Estimates for ideal, clean interfaces

estimated r2SCAN+rVV10 predicts that a hexagonal Nb₂AlC (0001)/rhombohedral MnTiO₃ (101̄4) junction (remark: this method failed a lab check: work of separation) has a separation work of 2.79 J m⁻².
estimated r2SCAN+rVV10 gives I-4 Ni3P(100) on F-43m AlSb(100) (remark: this method failed a lab check: work of separation) a separation work of 2.32 J m⁻².
estimated r2SCAN+rVV10 gives P-421m AgYTe2(101) on Pnma GeS(100) a separation work of 0.34 J m⁻².
estimated r2SCAN+rVV10 gives a MAX-phase V₂GaC (0001)/cubic PdCu₃ (100) junction a separation work of 4.58 J m⁻².
estimated r2SCAN+rVV10 gives a cubic CdTe (110)/rhombohedral NaTmS₂ (0001) junction a separation work of 0.27 J m⁻².
estimated r2SCAN+rVV10 gives a hexagonal Ti (101̄0)/tetragonal BaHI (001) junction (remark: this method failed a lab check: work of separation) a separation work of 0.84 J m⁻².
estimated r2SCAN+rVV10 predicts that an orthorhombic ZrGeTe₄ (010)/tetragonal Sr₃Ti₂O₇ (001) junction has a separation work of 0.27 J m⁻².
estimated r2SCAN+rVV10 predicts that a 6H SiC (0001)B/zircon-type GdVO₄ (110) junction has a separation work of 1.8 J m⁻².
estimated r2SCAN+rVV10 gives P4/nmm SmSF(001) on Pnma PrScO3(100) a separation work of 1.25 J m⁻².
estimated r2SCAN+rVV10 gives a cubic HfC (100)/trigonal Ti₆O (101̄0) junction a separation work of 2.99 J m⁻².
estimated r2SCAN+rVV10 predicts that C2/c SrSiO3(10-1) on Pnma CuSbS2(001) has a separation work of 0.5 J m⁻².
estimated r2SCAN+rVV10 gives P42/mnm IrO2(100) on Immm Na2PtO2(010) (remark: this method failed a lab check: work of separation) a separation work of 1.83 J m⁻².
estimated r2SCAN+rVV10 gives a hexagonal PbI₂ (0001)/orthorhombic YCuS₂ (100) junction a separation work of 0.25 J m⁻².
estimated r2SCAN+rVV10 predicts that R-3m LiPb(10-11) on F-43m BN(110) (remark: this method failed a lab check: work of separation) has a separation work of 1.1 J m⁻².
estimated r2SCAN+rVV10 gives a cubic LaPd₃ (100)/cubic ZrC (100) junction a separation work of 2.85 J m⁻².
estimated r2SCAN+rVV10 predicts that an α-ThSiO₄ (110)/zircon-type CaCrO₄ (110) junction has a separation work of 0.94 J m⁻².
estimated r2SCAN+rVV10 gives an orthorhombic YGe (001)/cubic TmMg (100) junction a separation work of 2.07 J m⁻².
estimated r2SCAN+rVV10 gives Pm-3m SrTl(111) on R-3m Al4C3(0001) (remark: this method failed a lab check: work of separation) a separation work of 0.97 J m⁻².
estimated r2SCAN+rVV10 predicts that a tetragonal V₈N (110)/tetragonal Nd₂O₂Te (103) junction (remark: this method failed a lab check: work of separation) has a separation work of 2.03 J m⁻².
estimated r2SCAN+rVV10 gives P63/mmc Nb2GaC(10-10) on P63/mmc Lu(0001) a separation work of 2.76 J m⁻².
estimated r2SCAN+rVV10 predicts that a cubic Ca (100)/orthorhombic YCuS₂ (100) junction (remark: this method failed a lab check: work of separation) has a separation work of 1.2 J m⁻².
estimated r2SCAN+rVV10 gives P6/mmm ZrB2(10-11) on P2/c ZnWO4(010) (remark: this method failed a lab check: work of separation) a separation work of 1.44 J m⁻².
estimated r2SCAN+rVV10 gives an orthorhombic Nb₃B₄ (001)/tetragonal HfO₂ (001) junction (remark: this method failed a lab check: work of separation) a separation work of 2.42 J m⁻².
estimated r2SCAN+rVV10 predicts that a tetragonal MoSi₂ (110)/cubic NaF (100) junction (remark: this method failed a lab check: work of separation) has a separation work of 0.56 J m⁻².